Estimates for ideal, clean interfaces

Compound & Theory & Remark & Work of separation [J/m²] \\
\hline
Si-terminated V$_{3}$Si (111) (A15 structure) with a Ni (001) overlayer & estimated r2SCAN+rVV10 & this method has passed no lab check, and failed one on pairs that react & 4.59 \\
Fm$\bar{3}$m Pt (110) covered by P6/mmm LaCu$_{2}$ (0001) & estimated r2SCAN+rVV10 & - & 4.49 \\
P4/nmm LaCuOS (001) covered by Fm$\bar{3}$m ThSe (100) & estimated r2SCAN+rVV10 & this method failed a lab check: work of separation & 1.29 \\
Cu2ZnGeS4(110) [I-42m] with a TmNiSb(110) [F-43m] overlayer & estimated r2SCAN+rVV10 & - & 1.66 \\
R$\bar{3}$m As (0001) covered by P4/nmm Ta$_{2}$Se (001) & estimated r2SCAN+rVV10 & - & 0.36 \\
F$\bar{4}$3m GaSb (110) covered by R$\bar{3}$m AgScO$_{2}$ (01$\bar{1}$2) & estimated r2SCAN+rVV10 & - & 0.51 \\
YB$_{2}$ (10$\bar{1}$1) (aluminium diboride structure) with a Pt (001) overlayer & estimated r2SCAN+rVV10 & this method has passed no lab check, and failed one on pairs that react & 4.41 \\
Pm$\bar{3}$m PbTiO$_{3}$ (100) covered by Fm$\bar{3}$m Cu (100) & estimated r2SCAN+rVV10 & this method failed a lab check: work of separation & 1.38 \\